Estimates for ideal, clean interfaces

- Mo5Si3(110)/CuGaTe2(110) junction: ML-predicted r²SCAN+rVV10 (remark: this method failed a lab check: work of separation) work of separation 2.31 J/m²
- Sc2S3(001)/cubic GeTe(110) junction: ML-predicted r²SCAN+rVV10 work of separation 0.48 J/m²
- Ti3B4(001)/ScTaO4(010) junction: ML-predicted r²SCAN+rVV10 (remark: this method failed a lab check: work of separation) work of separation 1.72 J/m²
- NbRh3(100)/Cs(100) junction: ML-predicted r²SCAN+rVV10 work of separation 1.38 J/m²
- Ta3AlC2(0001)/CuInS2(101) junction: ML-predicted r²SCAN+rVV10 (remark: this method failed a lab check: work of separation) work of separation 2.72 J/m²
- NdS(100)/MgF2(100) junction: ML-predicted r²SCAN+rVV10 (remark: this method failed a lab check: work of separation) work of separation 0.66 J/m²
- ZnO2H2(001)/SiO2(001) [I-42d] junction: ML-predicted r²SCAN+rVV10 work of separation 2.9 J/m²
- TiB2(0001)/ScAlN2(010) [wurtzite (10-10)] junction: ML-predicted r²SCAN+rVV10 (remark: this method failed a lab check: work of separation) work of separation 2.71 J/m²
- Ti5Si4(100)/Nb2B3(010) junction: ML-predicted r²SCAN+rVV10 work of separation 3.98 J/m²
- I-4 Ni3P(100) on Imma BaAg2(121): ML-predicted r²SCAN+rVV10 work of separation 2.11 J/m²
- Ta2Ni(101)/YB2(10-11) junction: ML-predicted r²SCAN+rVV10 work of separation 4.09 J/m²
- Cmc21 K2Se3(100) on P42/ncm AuBr(001): ML-predicted r²SCAN+rVV10 work of separation 0.18 J/m²